Task: estimate the ML-r²SCAN with HSE06 band edges result for Ba on K's site in KCaBiF6 (P-6) (remark: further charges may be stable).
Answer: ε(+1/0) − E_v 5.14 eV

Task: estimate the ML-DD-RSH-CAM result for a carbon vacancy defect in Al₃C₃Er (P6₃/mmc) (remark: further charges may be stable; 4f levels left out).
Answer: ε(+1/0) − E_v 0.61 eV

Q: What does ML-DFT-HSE06 give for an arsenic-on-strontium antisite in As₂Mg₂Sr (P3̄m1) (remark: further charges may be stable)?
A: The ε(+1/0) − E_v is 0.95 eV.

Q: What does ML-DFT-HSE06 give for substitutional aluminum on the magnesium site in ordered Mg₀.₅Cd₀.₅Te (P4̄m2) (remark: further charges may be stable)?
A: The ε(+1/0) − E_v is 2.36 eV.